Note: every value here is a machine-learned estimate of the named method's result; none was calculated or measured. Some random noise has been added.

Note on Te on S's site next to interstitial Hf in 2H-WS2 (P63/mmc): association energy (neutral pair from neutral constituents, positive if bound) with surrogate hybrid DFT (HSE06) is 0.16 eV.
In the case of Zr in an interstitial position next to O-site Te in cubic scandium oxide, the E_bind for neutral pair from neutral constituents (positive = bound) from surrogate hybrid DFT (HSE06) is 1.2 eV.
For oxygen-site silicon paired with an interstitial molybdenum atom in monoclinic HfO₂, the Eb (> 0 is attractive) for neutral pair from neutral constituents expected from surrogate hybrid DFT (HSE06) is about 3.01 eV.
The short answer is that the surrogate hybrid DFT (HSE06) binding energy (positive if they attract) (between neutral defects) for Te on N's site next to interstitial Zr in wurtzite GaN (P63mc) is about -0.2 eV.
Applied to the Se-Fe pair (Se_O–Fe_La) in A-La2O3, surrogate hybrid DFT (HSE06) gives the association energy (positive means attraction) for neutral defects as about 1.07 eV.
In this work, the pairing energy (neutral defects, energy released on pairing) for the complex formed by an Al interstitial defect and a S interstitial defect in gallium(III) antimonide (GaSb) at the surrogate hybrid DFT (HSE06) level is 1.0 eV.
Here the binding energy (positive if they attract) (between neutral defects) for the complex formed by antimony incorporated on the oxygen sublattice and an interstitial platinum atom in cubic Sc2O3 is given by surrogate hybrid DFT (HSE06) as 3.8 eV.
The complex binding energy (neutral defects, positive means attraction) for a pair made of Pt at the Al position and interstitial vanadium in theta-alumina, according to surrogate hybrid DFT (HSE06), is about 4.2 eV.
If surrogate hybrid DFT (HSE06) is used for Ru_i–Nb_Ca in calcium fluoride (Fm-3m, cubic), the resulting binding energy (positive if they attract) (between neutral defects) is about 2.64 eV.
System: F on O's site next to P on Hf's site in monoclinic HfO2 (P21/c); functional: surrogate hybrid DFT (HSE06); pair binding energy for neutral defects (positive means attraction): 2.00 eV.
Density functional theory with surrogate hybrid DFT (HSE06) puts the Eb for neutral defects (energy released on pairing) for Au on Zn's site next to O on S's site in zinc-blende ZnS (F-43m) at 0.9 eV.
Surrogate hybrid DFT (HSE06) predicts the association energy (energy released on pairing, with all species neutral) for a complex of an added vanadium atom on top of the layer and Ge occupying one Te site at nearest-neighbour separation in 1L-MoTe₂ to be 1.17 eV.
We consider C on O's site next to Y on Zn's site in wurtzite ZnO (P63mc), for which the surrogate hybrid DFT (HSE06) binding energy for neutral pair from neutral constituents (positive = bound) is 0.9 eV.
For a system consisting of the Mn-Be pair (Mn_i–Be_W) in 2H-WSe2 (P63/mmc), the surrogate hybrid DFT (HSE06) binding energy (energy released on pairing) for neutral pair from neutral constituents is about 3.6 eV.
Surrogate hybrid DFT (HSE06) puts the pair binding energy for neutral defects (energy cost of separating the pair) for the Cl-C pair (Cl_As–C_As) in aluminum arsenide (AlAs) at about 2.1 eV.
Note that the surrogate hybrid DFT (HSE06) binding energy of the complex (neutral defects, > 0 is attractive) for a pair made of an interstitial Cl atom and a N-on-O substitution in fluorite CeO$_2$ is 0.69 eV.
